Calculated results with some random noise added

Within approximate HSE06, a complex of Al replacing a Zr atom and Sr at a Hf site in HfZrO4 [Pc] (an ordered alloy) (remark: the host may rearrange around Al_Zr–Sr_Hf(-1)) is found to have a reaction energy gain for Al_Zr(-1) + Sr_Hf(0) → Al_Zr–Sr_Hf(-1) of 0.94 eV.